Neural-network predictions for possibly hypothetical materials:

| crystal | symmetry | case | theory | remark | result |
|---|---|---|---|---|---|
| InxAl1−xSb (x = 0.125)/AlxGa1−xSb (x = 0.25) interface, strained to ZnTe (001) | - | - | ML-HSE06 with spin–orbit coupling | this method failed a lab check | band offset CBM(Al0.25Ga0.75Sb) − CBM(In0.125Al0.875Sb) -0.14 eV |
| As74Si26 glass | - | - | ML-HSE06 | a learned potential made the glass | estimated E_g excluding tail states 1.91 eV |
| (La,Lu)O_x-inserted amorphous SiO2/HfO2 at a cation dose of 3.6×10¹⁴ cm⁻² (50% La, 50% Lu) | - | - | ML-r2SCAN | a learned potential made the glass; this method failed a lab check; the HfO2 is largely crystalline | ΔVt -0.449 V |
| ZnSnF6(01-12) [R-3]/TiO2(101) [I41/amd] | - | - | ML-r²SCAN+rVV10 | this method failed a lab check | ideal work of separation 0.67 J m⁻² |
| cubic Pd1 Re3 Sb1 Ta7 Ti4 | Fm-3m | (210) face | ML-PBEsol | - | surface energy γ 2.65 J m⁻² |
| cubic S1 Se3 Zn4 | P-43m | S_Zn | ML-DD-RSH-CAM | further charges may be stable | donor level (+1/0) above E_v 0.77 eV |
| monoclinic As4 Ba3 Cu1 La1 | Pm | (101) face | ML-RPBE | - | CO adsorption energy (RPBE) -0.69 eV |
| Y2Si4N7 | Cm | N on Y's site | ML-HSE06 | further charges may be stable | donor level (+1/0) above E_v 0.62 eV |
| triclinic Ca8 Nb7 O32 P1 | P1 | - | ML-G0W0 with spin-orbit coupling | - | estimated energy band gap 5.62 eV |
| monoclinic C4H16Cl2N2O10 | P21/c | V_O, under the most favorable growth conditions for the defect | ML-r²SCAN with HSE06 band edges | further charges may be stable | formation energy with the Fermi level at midgap 0.90 eV |
| monoclinic Fe4 Na4 Ru1 Si4 W1 | P2/m | - | ML-r²SCANh | - | estimated energy band gap 0.04 eV |
| rhombohedral Br1 Cr1 F6 | R-3m | - | ML-r2SCAN | - | hole effective mass m_h* 11.3 mₑ |
| Fr2AgFeCl6 | Fm-3m | - | ML-r²SCAN+U+rVV10 | - | electron effective mass 2.48 mₑ |
| Ca2Fe2O5 | Ima2 | - | ML-r²SCAN+U, with HSE06's ε∞ | - | static ε_r 17.4 |
| single-layer WSSe (Se side down) on a Ti2CCl2 electrode | - | - | ML-r²SCAN+rVV10 with HSE06 band edges | this method failed a lab check | Schottky barrier Φ_n 1.45 eV |
| orthorhombic Cs4 H10 Mg3 | Cmce | Tb_Mg | ML-r²SCAN with HSE06 band edges | further charges may be stable; 4f levels left out | acceptor level (0/-1) above E_v 4.13 eV |
| Mg3Pd3Cu2 | Immm | (112) surface | ML-r2SCAN | - | E_vac − E_F 4.16 eV |
| La0.5Y0.5Al0.25Sc0.75O3/KNbO3 interface, strained to SrTiO3 (001) | - | - | an ML model of a dielectric-dependent hybrid with spin–orbit coupling | this method failed a lab check | band offset VBM(La0.5Y0.5Al0.25Sc0.75O3) − VBM(KNbO3) 0.02 eV |
| tetragonal Li8 N2 O1 | I41md | substitutional vanadium on the lithium site, under the most favorable growth conditions for the defect | ML-r²SCAN with HSE06 band edges | further charges may be stable | formation energy with the Fermi level at midgap 4.30 eV |
| orthorhombic SnF4 (tin tetrafluoride) | Fdd2 | at T = 300 K | ML-r2SCAN | - | isotopically pure lattice thermal conductivity 2.33 W/m·K |
| orthorhombic Au1 Cu1 Ga2 La1 | Imm2 | - | ML-HSE06 | - | estimated energy band gap 0.00 eV |
| orthorhombic Br9 Nd1 Sb1 Tl3 Y1 | Pnc2 | - | ML-HSEsol | - | static ε_r 12.7 |
| ZnTe(001) covered by Co2Si | - | - | ML-r²SCAN with HSE06 band edges | this method failed a lab check | Schottky barrier Φ_n 1.49 eV |
| monoclinic Cu1 N21 Ti27 | Cm | (10-1) face | ML-r2SCAN | - | E_vac − E_F 3.19 eV |
| amorphous W64Ni19Si17 | - | - | ML-r2SCAN | a learned potential made the glass; the modulus is about 15% above a fully relaxed glass's | modulus of elasticity 218 GPa |
| Al28Si47W25 glass | - | - | ML-r2SCAN | a learned potential made the glass; the modulus is about 15% above a fully relaxed glass's | modulus of elasticity 162 GPa |
| Sc3Cu4Ge4 | Immm | - | ML-r2SCAN | - | unscreened plasma frequency 3.12 eV |
| orthorhombic Bi6 Br10 Cl5 Co1 Li1 | Cmcm | - | ML-r²SCAN+rVV10 | - | estimated energy band gap 0.90 eV |
| trigonal Ag1 P2 Se6 Tm1 | P-31c | - | ML-r²SCAN+rVV10 | - | ΔH_f -0.66 eV/atom |
| MgS(100) [Fm-3m] grown on AgTcO4(001) [I41/a] | - | - | ML-r²SCAN+rVV10 with HSE06 band edges | - | band offset VBM(MgS) − VBM(AgTcO4) 1.47 eV |
| hexagonal Ba1 O12 Si4 Sr3 | P-6m2 | - | ML-r²SCAN+U | - | electron effective mass 0.49 mₑ |
| Zr0.6Sr0.4O1.6 deposited on 4H-SiC | - | - | ML-r²SCAN with hybrid band edges | a learned potential made the glass; this method failed a lab check | band offset CBM(Zr0.6Sr0.4O1.6) − CBM(4H-SiC) 0.24 eV |